Properties predicted by machine learning for real and hypothetical materials

triclinic Cr2Ti3Pb(PO4)6 (P1) | ML-r2SCAN+U shifted to the HSE06 gap | predicted onset above band gap: 0.005 eV
tetragonal NaBaAlTeO6 (P4/nmm) | ML-r2SCAN shifted to the HSE06 gap | predicted onset above band gap: 0.814 eV
monoclinic Na10Mg6U3MnSe19S (C2/m) | ML-r2SCAN shifted to the HSE06 gap | predicted onset above band gap: 0.101 eV
monoclinic Rb2Na2Eu4Nb2O13 (C2/c) | ML-r2SCAN shifted to the HSE06 gap | predicted onset above band gap: 0.000 eV
orthorhombic FrTl3Cl4 (Cmmm) | ML-r2SCAN shifted to the HSE06 gap + spin-orbit coupling | predicted onset above band gap: 0.073 eV
Tl2LaYTe4 (P2/m) | ML-r2SCAN+rVV10 shifted to the HSE06 gap | predicted onset above band gap: 1.167 eV
monoclinic Rb2SrBeBr6 (P21/c) | ML-r2SCAN+rVV10 shifted to the HSE06 gap | predicted onset above band gap: 0.144 eV
orthorhombic RbAgCeO3 (Cmcm) | ML-r2SCAN+rVV10 shifted to the HSE06 gap | predicted onset above band gap: 0.170 eV
C18H18Cl2P2O2 (P-1) | ML-r2SCAN+rVV10 shifted to the HSE06 gap | predicted onset above band gap: 0.077 eV
monoclinic VIn2NpBr8 (P2/m) | ML-r2SCAN+rVV10 shifted to the HSE06 gap | predicted onset above band gap: 0.099 eV
monoclinic Pb3(PO4)2 (C2/c) | ML-r2SCAN shifted to the HSE06 gap | predicted onset above band gap: 0.221 eV
trigonal Sr3In3NbGe2O14 (P321) | ML-r2SCAN+U shifted to the HSE06 gap | predicted onset above band gap: 0.192 eV
monoclinic Sr8Sn3GeSe4S12 (C2/m) | ML-r2SCAN+rVV10 shifted to the HSE06 gap | predicted onset above band gap: 0.204 eV
triclinic Rb3Sr2ThAs6S9 (P-1) | ML-r2SCAN+rVV10 shifted to the HSE06 gap | predicted onset above band gap: 0.150 eV
monoclinic Na2H2S (Pm) | ML-r2SCAN shifted to the HSE06 gap | predicted onset above band gap: 0.150 eV
monoclinic Ca2RhTaO6 (P21/c) | ML-r2SCAN shifted to the HSE06 gap | predicted onset above band gap: 0.298 eV